At the ML-r2SCAN+rVV10 with HSE06 band edges level, a Pt3Sn(111) coating on MgWO4(010) shows a Schottky barrier height for electrons of 1.3 eV.
According to ML-r2SCAN+rVV10 with HSE06 band edges, Os(0001) on ZrO2(001) (tetragonal zirconia structure) has a Schottky barrier height for electrons of 1.8 eV.
According to ML-r2SCAN+rVV10 with HSE06 band edges, V(110) on Zr-ended SrZrO3(010) (orthorhombic perovskite structure) has a Schottky barrier height for electrons of 1.2 eV.
At the ML-r2SCAN+rVV10 with HSE06 band edges level, a W(110) coating on BaO-terminated BaZrO3(001) shows a Schottky barrier height for electrons of 0.9 eV.